{"compound": "lutetium(III) telluride(10-14) surface", "space_group": "R-3c, No. 167", "method": "ML-RPBE", "RPBE-calculated sulfur adsorption energy ΔE_S* [eV]": -0.05}
{"compound": "InVTe2O8(100) surface", "space_group": "P21/c, No. 14", "method": "ML-RPBE", "RPBE-calculated hydrogen adsorption energy ΔE_H* [eV]": -0.01}
{"compound": "Zn2C(101) surface", "space_group": "Pnnm, No. 58", "method": "ML-RPBE", "RPBE-calculated hydrogen adsorption energy ΔE_H* [eV]": 0.04}
{"compound": "TaAs3O5", "space_group": "Cm", "system": "(110) surface", "method": "ML-RPBE", "RPBE-calculated hydrogen adsorption energy ΔE_H* [eV]": 0.10}
{"compound": "Ti2CrIr(110) surface", "space_group": "Fm-3m, No. 225", "method": "an ML model of the study of adsorption in HSE06+D4 (starting from r2SCAN's structures)", "oxygen adsorption energy E_ads at the HSE06-D4 level [eV]": -2.90}
{"compound": "yttrium borate(121) surface", "space_group": "Pnma, No. 62", "method": "ML-RPBE", "RPBE-calculated chlorine adsorption energy ΔE_Cl* [eV]": 0.59}
{"compound": "AgTl3Sb2Se2(100) surface", "space_group": "P-4m2, No. 115", "method": "ML-r²SCAN", "*NH3 adsorption energy ΔE from r2SCAN [eV]": -0.44}
{"compound": "CoAlB(100) surface", "space_group": "F-43m, No. 216", "method": "ML-r²SCAN", "*CH3 adsorption energy ΔE from r2SCAN [eV]": 0.07}
{"compound": "GdNiGa2(131) surface", "space_group": "Cmmm, No. 65", "method": "ML-RPBE", "CO adsorption energy using the revised PBE functional of Hammer, Hansen and Nørskov [eV]": -1.41}
{"compound": "Gd2Au2Sn(310) surface", "space_group": "P4/mbm, No. 127", "method": "ML-RPBE", "RPBE-calculated carbon adsorption energy ΔE_C* [eV]": 2.92}
{"compound": "Dy3V2Ge3(010) surface", "space_group": "Cmcm, No. 63", "method": "ML-r²SCAN", "r²SCAN adsorption energy of S [eV]": -2.82}
{"compound": "TiMoAs(11-21) surface", "space_group": "P-62m, No. 189", "method": "ML-r²SCAN", "r²SCAN adsorption energy of N [eV]": -2.44}
{"compound": "V2PtC(11-21) surface", "space_group": "P63/mmc, No. 194", "method": "an ML model of the study of adsorption in HSE06 (starting from r2SCAN's structures)", "adsorption energy E_ads of CO calculated with the HSE06 hybrid functional [eV]": -2.11}
{"compound": "CaIr2B2(011) surface", "space_group": "Fddd, No. 70", "method": "ML-RPBE", "RPBE-calculated hydrogen adsorption energy ΔE_H* [eV]": -0.79}
{"compound": "La20Bi3Te3Se3N3(110) surface", "space_group": "P4/nmm, No. 129", "method": "ML-RPBE", "RPBE-calculated oxygen adsorption energy ΔE_O* [eV]": -2.91}
{"compound": "Si4Ni3PtPb4(001) surface", "space_group": "Cmmm, No. 65", "method": "ML-RPBE", "RPBE-calculated hydrogen adsorption energy ΔE_H* [eV]": 0.35}
{"compound": "Cr25Ga9Co40Si6(0001) surface", "space_group": "P-3m1, No. 164", "method": "ML-r²SCAN", "r²SCAN adsorption energy of O [eV]": -0.54}
{"compound": "Ni2Li3", "space_group": "I4/mmm", "system": "(105) surface", "method": "an ML model of the study of adsorption in HSE06+D4 (starting from r2SCAN+rVV10's structures)", "sulfur adsorption energy E_ads at the HSE06-D4 level [eV]": -2.97}
{"compound": "InGeSb(10-10) surface", "space_group": "P31, No. 144", "method": "ML-RPBE", "RPBE-calculated chlorine adsorption energy ΔE_Cl* [eV]": -0.69}
{"compound": "ZnSn", "space_group": "P6/mmm", "system": "(11-20) surface", "method": "an ML model of the study of adsorption in HSE06 (starting from r2SCAN's structures)", "adsorption energy E_ads of OH calculated with the HSE06 hybrid functional [eV]": 0.00}
{"compound": "SrPtO3(11-26) surface", "space_group": "R-3, No. 148", "method": "ML-RPBE", "RPBE-calculated chlorine adsorption energy ΔE_Cl* [eV]": -0.96}
{"compound": "MgSc2Zn2GaCo18(001) surface", "space_group": "P4mm, No. 99", "method": "ML-RPBE", "RPBE-calculated nitrogen adsorption energy ΔE_N* [eV]": -0.59}
{"compound": "CaPd2Ge2(101) surface", "space_group": "I4/mmm, No. 139", "method": "an ML model of the study of adsorption in HSE06 (starting from r2SCAN's structures)", "DFT-HSE06 adsorption energy of atomic hydrogen [eV]": -0.17}
{"compound": "Al2Zn3InGaIr3", "space_group": "R-3m", "system": "(01-15) surface", "method": "ML-BEEF-vdW, on RPBE's structures", "CO adsorption energy (BEEF-vdW) [eV]": -1.49}